Approximate values: calculated results with some random noise added.

In the approximate r2SCAN (VASP, on a learned potential's structure, cutoff ev: 450, mesh ang: 32, semicore: True) description of a Σ3(112) boundary in rhodium decorated with interstitial S in void 1 and interstitial Cl in void 3, the grain boundary segregation energy per defect is -1.45 eV.
With approximate DFT-r2SCAN, the E(solute at interface) − E(solute in bulk In$_{0.25}$Ga$_{0.75}$N) for a substitutional B impurity (Ga or In site) at the In$_{0.25}$Ga$_{0.75}$N/GaN(0001) interface (2.85×10¹⁴ per cm²) is about -0.12 eV.
Question: For the (Te$_{P}$–O$_{P}$) defect complex in gallium monophosphide (remark: the host may rearrange around O_P–Te_P(0)), what is the binding energy for Fermi level in the middle of the gap (> 0 is attractive) in approximate DFT-HSE06? Answer: 1.0 eV.
When largely disordered Lu3Ta on amorphous HfO2 with 2 O/nm² between them (remark: a learned potential made the glass) is treated with approximate DFT-r2SCAN, the rigid work of separation is about 4.60 J/m².
The upper limit on E$_{mig}$ for (2 0 $\bar{1}$) in-plane diffusion that approximate DFT-r2SCAN assigns to Pd$_{i}$ diffusion in θ-aluminum(III) oxide (C2/m, doubly positive) is 2.4 eV.
The binding energy for Fermi level at the conduction band minimum (> 0 is attractive) for vanadium (V, which isn't a vacancy) on Si's site next to a vacancy of Si in 4H-SiC (P63mc) (remark: vanadium_Si–v_Si(-4) may not be converged; vanadium_Si–v_Si can rearrange into a lower defect; v_Si(-4) may not be converged; v_Si can rearrange into a lower defect), according to approximate DFT-HSE06, is -0.5 eV.
The predicted binding energy for neutral pair from neutral constituents (> 0 is attractive) for the (Sc$_{Al}$–Li$_{Al}$) defect complex in aluminium nitride, using approximate DFT-HSE06, is 0.5 eV.
Our approximate DFT-HSE06 estimate of the E(solute at interface) − E(solute in bulk Si$_{0.5}$Ge$_{0.5}$) for interstitial lithium at the interface of Si$_{0.5}$Ge$_{0.5}$ grown on (001)-oriented silicon (1.69×10¹⁴ per cm²) (remark: the alloy is an ordered stand-in) is 0.0 eV.
For a system consisting of hexagonal Cr$_{2}$AlC(0001) on cubic PbSe(111) (remark: this method failed a lab check: a barrier's change between two metals on one substrate), the approximate r2SCAN+rVV10 with HSE06 band edges n-type Schottky barrier is about 0.14 eV.
The conduction band discontinuity ΔE$_{c}$ (positive if higher in Zn$_{0.5}$Mg$_{0.5}$Te) for the Cd$_{0.5}$Mg$_{0.5}$Se$_{0.9375}$Te$_{0.0625}$–Zn$_{0.5}$Mg$_{0.5}$Te heterointerface on a (001) Zn$_{0.9375}$Cd$_{0.0625}$Te substrate, according to approximate HSE06 + spin-orbit coupling, is about 0.92 eV.
If you need the transition level ε(5−/6−) measured from the VBM for the (Ta$_{Hf}$–Sc$_{Hf}$) defect complex in polar orthorhombic hafnium(IV) oxide (Pca2$_{1}$) (remark: some electrons of Sc_Hf–Ta_Hf(-5) may be the host's own; Sc_Hf–Ta_Hf(-5) may not be converged; some electrons of Sc_Hf–Ta_Hf(-6) may be the host's own; Sc_Hf–Ta_Hf(-6) may not be converged), approximate DFT-r2SCAN gives about 5.28 eV.
Estimated E(solute at interface) − E(solute in bulk Si$_{0.5}$Ge$_{0.5}$) for interstitial fluorine at the interface of Si$_{0.5}$Ge$_{0.5}$ grown on (111)-oriented silicon (1.95×10¹⁴ per cm²) (remark: the alloy is an ordered stand-in) (approximate DFT-r2SCAN): about 0.0 eV.
